Values estimated by a neural network for possibly hypothetical materials:

Within ML-HSE06, In2Se5 (C2/m, monoclinic) is found to have a refractive index of 3.0. Within ML-HSE06, of the electrons alone, at long wavelengths, CsNTeO3F4 (P-1, triclinic) is found to have a refractive index of 1.51. Within ML-r2SCAN+U and HSE06, KSiO(PO4) (P212121) is found to have a refractive index of 1.50. CdZn4Sm6Ba3O17 (P-1, triclinic) was studied in ML-HSE06, where its refractive index equals 2.0. La2NbRbO6 (Pmn2_1, orthorhombic) was studied in ML-HSE06, where its refractive index equals 1.9. BiInCuO4 (I-4, tetragonal) was studied in ML-HSE06, where its refractive index equals 2.3. Within ML-r2SCAN and r2SCAN+rVV10, CaSrMgSbAs (Cmc21) is found to have a refractive index of 2.9. Within ML-HSE06, Mg5ZnO6 (C2/m) is found to have a refractive index of 1.8.